Estimates for ideal, clean interfaces

Q: What does estimated r2SCAN+rVV10 give for Ir₂P (111) covered by ScSe (100)?
A: The W_sep is 2.45 J/m^2.

Task: estimate the estimated r2SCAN+rVV10 result for PtSi (101) covered by Ta₂C (0001).
Answer: W_sep 4.4 J/m^2

Q: What does estimated r2SCAN+rVV10 give for Cu₃AsS₄ (010) covered by AlSb (110)?
A: The W_sep is 0.9 J/m^2.

Task: estimate the estimated r2SCAN+rVV10 result for Pt (100) covered by MnIr (112).
Answer: W_sep 4.77 J/m^2

Task: estimate the estimated r2SCAN+rVV10 result for Al₃Sc (111) on a CaO (001) (rock salt type) substrate (remark: this method failed a lab check: a work of adhesion's change between two substrates).
Answer: W_sep 0.75 J/m^2

Q: What does estimated r2SCAN+rVV10 give for NbC (100) covered by β-Co (111)?
A: The W_sep is 3.25 J/m^2.

Task: estimate the estimated r2SCAN+rVV10 result for BaSnO₃ (110) covered by TaGe₂ (101̄0) (remark: this method failed a lab check: work of separation).
Answer: W_sep 2.46 J/m^2

Task: estimate the estimated r2SCAN+rVV10 result for RbAu (110) covered by V₃Ge (100) (remark: this method failed a lab check: work of separation).
Answer: W_sep 1.32 J/m^2

Task: estimate the estimated r2SCAN+rVV10 result for Imma NiFe2O4(100) [spinel (110)] on F-43m BeS(110).
Answer: W_sep 1.54 J/m^2

Task: estimate the estimated r2SCAN+rVV10 result for Te₂O₅ (101̄) covered by hexagonal MoTe₂ (0001).
Answer: W_sep 0.27 J/m^2

Task: estimate the estimated r2SCAN+rVV10 result for Re (101̄0) covered by TiB₂ (0001).
Answer: W_sep 6.05 J/m^2

Task: estimate the estimated r2SCAN+rVV10 result for LaMg₃ (111) covered by Ti₈C₅ (0001).
Answer: W_sep 2.72 J/m^2